According to ML-r²SCAN+rVV10 with HSE06 band edges, a substitutional lithium impurity at the cadmium site (Li_Cd) in BeCd4Se5 [I-4, #82] (defect formation energy minimized over growth conditions) (remark: further charges may be stable) has a charge-state -1 formation energy (EF at the VB maximum) of 1.20 eV.
According to ML-r2SCAN meta-GGA, AuTi4Tb [F-43m, #216] has a longitudinal sound velocity of 4.32 km/s.
According to ML-r2SCAN meta-GGA, Pt2Ag4Sc5Ca2Ba3 [P4/mmm, #123] has a ρ of 5.73 g/cm³.
At the ML-r2SCAN meta-GGA level, W3Hg2Ag2O12 [P21/c, #14] shows a DFT+SOC formation energy of -1.58 eV atom⁻¹.
At the ML-r2SCAN meta-GGA level, HfNb2C3 [P-3m1] shows a phonon free energy at 50 K of 70.5 meV per atom.
According to ML-r²SCAN+rVV10, lizardite-2H1 (Mg3Si2O9H4) has a cohesive energy per atom of 5.21 eV atom⁻¹.
According to ML-r2SCAN meta-GGA, MgRbH3 [P63/mmc, #194] has a minimal lattice thermal conductivity (k_min) of 1.07 W m⁻¹ K⁻¹.
According to ML-r2SCAN meta-GGA, PdZnSeO6 [P-31c, #163] has a ΣI_IR of 5768 km/mol.
At the ML-r2SCAN meta-GGA level, V12Au3Si [Pmmm] shows an elastic modulus c66 of 81.4 GPa.
According to ML-r2SCAN meta-GGA, InScFe [Fddd, #70] has a width of the photon-energy range with hyperbolic dispersion of 0.000 eV.
According to ML-r2SCAN meta-GGA, InGa2Li3Se6 [I-4, #82] has a valence-band Fröhlich constant of 1.29.
According to ML-r²SCAN+rVV10, Pd2MoBi6 [P-31m] has an imaginary part of the interband dielectric function at 0.5 eV of 80.